Surrogate-model predictions

Calculations on Pnma NiGe(001) on Cmcm Hf3AlN(001) with ML-estimated r²SCAN+rVV10 yield a work of separation of 3.16 J/m².

Calculations on Pd3B(001) grown on Co2FeAl(110) with ML-estimated r²SCAN+rVV10 yield a work of separation of 3.99 J/m².

Calculations on Pbcn W2C(010) on P-62m Pt2Ge(10-10) with ML-estimated r²SCAN+rVV10 yield a work of separation of 4.05 J/m².

With ML-estimated r²SCAN+rVV10, we obtain for RbDyS2(10-11) grown on RbSmSe2(10-14) a work of separation of 0.44 J/m².

With ML-estimated r²SCAN+rVV10, we obtain for PbI2(0001) [4H polytype] grown on BaAl2O4(0001) a work of separation of 0.27 J/m².

With ML-estimated r²SCAN+rVV10, we obtain for TiO2(101) [I41/amd] grown on Sr2SnS4(010) a work of separation of 0.66 J/m².

Calculations on Co(0001) on top of AlN(11−20) with ML-estimated r²SCAN+rVV10 (remark: this method failed its lab check) yield a work of separation of 2.25 J/m².

With ML-estimated r²SCAN+rVV10, we obtain for Fm-3m Co2FeSi(110) on Fd-3m YPt2(100) a work of separation of 3.52 J/m².

Calculations on Sn(101) grown on AuSn(0001) with ML-estimated r²SCAN+rVV10 yield a work of separation of 1.82 J/m².

With ML-estimated r²SCAN+rVV10, we obtain for Ca4As2O(001) grown on ZrCoBi(100) a work of separation of 1.67 J/m².

With ML-estimated r²SCAN+rVV10, we obtain for TaB(001) grown on CoSn(0001) a work of separation of 4.71 J/m².

With ML-estimated r²SCAN+rVV10, we obtain for ZrSi(010) grown on CaO(100) (remark: this method failed a lab check: work of separation) a work of separation of 0.71 J/m².

With ML-estimated r²SCAN+rVV10, we obtain for MgTi2O5(110) grown on FeP2(010) a work of separation of 1.07 J/m².

With ML-estimated r²SCAN+rVV10, we obtain for CaIn2P2(0001) grown on ZnWO4(010) a work of separation of 1.01 J/m².

Calculations on Pmmn Cu3Al(001) on R-3 MgPdF6(0001) with ML-estimated r²SCAN+rVV10 (remark: this method failed a lab check: work of separation) yield a work of separation of 4.6 J/m².

Calculations on Ti2C(111) grown on t-HfO2(101) with ML-estimated r²SCAN+rVV10 (remark: this method failed a lab check: work of separation) yield a work of separation of 3.41 J/m².